Estimates, from a fitted model

Table. ML-estimated Young's modulus E [GPa].
Ge2Mn5 143
Gd2Lu2O21Si6Yb2 180
La0.77Ho2.23TaO7 209
Hf25Nb4Rb6 70
Ni4Sn0.95O11.05 170
TiO0.394B1.576 455
Yb0.25Sm0.75 35.8
AuSi2 129